{"compound": "Ba2Sn6Bi", "space_group": "P-3m1", "system": "(0001) surface", "method": "ML-RPBE", "oxygen adsorption energy calculated with the RPBE functional [eV]": 0.2}
{"compound": "InSe(010)", "space_group": "P2/c", "method": "ML-RPBE", "oxygen adsorption energy calculated with the RPBE functional [eV]": 1.4}
{"compound": "V3Ta2Ge(010)", "space_group": "Cmcm", "method": "ML-RPBE", "oxygen adsorption energy calculated with the RPBE functional [eV]": -2.5}
{"compound": "BiGaPt5(110)", "space_group": "P4/mmm", "method": "an ML model of the study of adsorption in HSE06 (starting from r2SCAN's structures)", "energy of hydrogen adsorption with the Heyd–Scuseria–Ernzerhof (HSE06) functional [eV]": -0.8}
{"compound": "GeIr2S6", "space_group": "Cmmm", "system": "(021) surface", "method": "ML-DFT-r2SCAN", "E_ads(H) from r2SCAN [eV]": -0.6}
{"compound": "HfTe3", "space_group": "P21/m", "system": "(001) surface", "method": "ML-RPBE", "hydrogen adsorption energy calculated with the RPBE functional [eV]": 0.8}
{"compound": "TaAg3S4(100)", "space_group": "P-43m", "method": "an ML model of the study of adsorption in HSE06 (starting from r2SCAN's structures)", "energy of hydrogen adsorption with the Heyd–Scuseria–Ernzerhof (HSE06) functional [eV]": 0.9}
{"compound": "InRhDy(21-31)", "space_group": "P-62m", "method": "ML-RPBE", "RPBE adsorption energy of CH3 [eV]": 0.7}
{"compound": "YPd2Bi", "space_group": "Pnma", "system": "(101) surface", "method": "ML-RPBE", "hydrogen adsorption energy calculated with the RPBE functional [eV]": -0.3}
{"compound": "BiZnIr(101)", "space_group": "I4/mmm", "method": "ML-RPBE", "hydrogen adsorption energy calculated with the RPBE functional [eV]": -0.3}
{"compound": "Al2Ta2CsC9(0001)", "space_group": "R-3m", "method": "ML-RPBE", "hydrogen adsorption energy calculated with the RPBE functional [eV]": 0.1}
{"compound": "YAgO2", "space_group": "R-3m", "system": "(01-12) surface", "method": "an ML model of the study of adsorption in HSE06 (starting from r2SCAN's structures)", "energy of hydrogen adsorption with the Heyd–Scuseria–Ernzerhof (HSE06) functional [eV]": 0.3}
{"compound": "Mn2Fe21B6", "space_group": "Fm-3m", "system": "(111) surface", "method": "ML-DFT-r2SCAN", "OOH adsorption energy (r2SCAN) [eV]": 2.4}
{"compound": "SnZnRh(101)", "space_group": "Pnma", "method": "ML-RPBE", "oxygen adsorption energy calculated with the RPBE functional [eV]": 0.8}
{"compound": "AlCd7P16(001)", "space_group": "P1", "method": "an ML model of the study of adsorption in HSE06 (starting from r2SCAN's structures)", "energy of oxygen adsorption with the Heyd–Scuseria–Ernzerhof (HSE06) functional [eV]": 0.2}
{"compound": "Ti2ZrN3(105)", "space_group": "Immm", "method": "ML-BEEF-vdW, on RPBE's structures", "E_ads(H) from BEEF-vdW [eV]": -0.1}